These calculated values have been blurred a little, so none is exact.

Note that the approximate r²SCAN+rVV10 with HSE06 band edges hole barrier height for Pa-3 PdSb2(100) on P41212 TeO2(101) (remark: this method failed a lab check: a barrier's change between two metals on one substrate) is 2.28 eV.
The approximate r²SCAN with HSE06 band edges data give the hole barrier height for 6H-SiC(000-1) covered by NbB (remark: this method failed its lab check) as about 1.91 eV.
Property: hole barrier height; system: GaAs(001) covered by Pd5In3 (remark: this method failed its lab check); approximate r²SCAN with HSE06 band edges value: about 0.27 eV.
For a system consisting of YB6(110)/BaSrTi2O6(100) [perovskite (110)] (remark: this method failed a lab check: a barrier's change between two metals on one substrate), the approximate r²SCAN+rVV10 with HSE06 band edges hole barrier height is 2.53 eV.
Evaluating the hole barrier height for 3C-SiC(110) covered by Ti2Ga3 (remark: this method failed its lab check) with approximate r²SCAN with HSE06 band edges gives about 1.7 eV.
Going by approximate r²SCAN with hybrid band edges, the valence-edge offset (hole barrier) for amorphous Y1O1.09N0.27 on Si (remark: a learned potential made the glass; this method failed its lab check) should be about 1.42 eV.
Result for Si(001) covered by Y5Si3, with Pt segregation (remark: this method failed its lab check), approximate r²SCAN with HSE06 band edges level, hole barrier height: 0.88 eV.
Approximate r²SCAN+rVV10 with HSE06 band edges | Mo5Ge3(101)/B4C(010) (remark: this method failed a lab check: a barrier's change between two metals on one substrate) | hole barrier height | about 2.10 eV
